A machine-learned model estimated all of the following values to approximate the stated functional; they are not calculations or measurements. Some random noise has been added.

For the interstitial trapping energy (energy before capture minus energy after, neutral charge states throughout) of an extra Al atom between lattice sites trapped by the dopant-decorated vacancy B4V in Si, ML-predicted HSE06 yields 4.9 eV.
Entry for a single Cu atom replacing Si adjacent to one Nb atom in an interstitial position in SiGe, ordered as zinc blende (the real alloy is random): ML-predicted HSE06 binding energy (drop in energy from two distant neutral defects to one neutral pair) = 2.6 eV.
With the ML-predicted HSE06 functional, the defect-pair binding energy (all species neutral, positive for attraction) for Sb at a site normally held by Si immediately neighbouring Zn occupying one Si site in SiGe (F-43m) works out to 1.0 eV.
Evaluating the neutral binding energy (referenced to the two isolated neutral defects, positive if pairing is favoured) for one W atom in place of a host Ge atom immediately neighbouring the Sr_Si substitutional defect in SiGe with ML-predicted HSE06 gives 2.09 eV.
We report the ML-predicted HSE06 pair binding energy for the nearest-neighbour pair of an extra Pt atom between lattice sites and the Se_Ge substitutional defect in SiGe, ordered as zinc blende (the real alloy is random) (remark: all defects neutral) as about 1.27 eV.
Question: For silicon with substitutional Pd sitting right next to a substitutional Ta atom, what is the defect binding energy (pair and separate parts all uncharged, positive means bound) in ML-predicted HSE06? Answer: 1.7 eV.
For one C atom in an interstitial position as a nearest neighbour of Cl on the Ge sublattice in Ge, we find the ML-predicted HSE06 neutral binding energy (referenced to the two isolated neutral defects, positive if pairing is favoured) to be 1.91 eV.
At the ML-predicted HSE06 level, the complex binding energy (sum of the two neutral formation energies minus that of the neutral pair) for a pair of adjacent defects in silicon comprising the Ru interstitial and a single C interstitial is about 1.3 eV.
Estimated trapping energy (energy released when the neutral cluster binds one more neutral interstitial) for the complex formed when a single Co interstitial joins a cluster of one Bi substituted next to a vacancy in Ge (ML-predicted HSE06): 2.7 eV.
In the case of a substitutional Pd atom as a nearest neighbour of W on the Ge sublattice in germanium, the binding energy (cost of moving the two defects far apart, all species neutral) from ML-predicted HSE06 is 0.9 eV.
Here the pair binding energy for Sc substituting for Si directly beside O occupying one Si site in silicon (remark: all defects neutral) is given by ML-predicted HSE06 as 3.0 eV.
The ML-predicted HSE06 value of the pair binding energy (neutral charge states, negative if unbound) for Ca occupying one Si site and the B-on-Si substitution in adjacent positions in the SiGe, ordered as zinc blende (the real alloy is random) lattice is 0.8 eV.
The predicted pairwise binding energy for a single Li interstitial directly beside one S atom in place of a host Ge atom in SiGe (remark: all defects neutral), using ML-predicted HSE06, is 0.6 eV.
The binding energy of the added interstitial that ML-predicted HSE06 assigns to a single H interstitial attached to a cluster of one Mg substituted next to a vacancy in silicon (remark: all defects neutral) is about 2.45 eV.
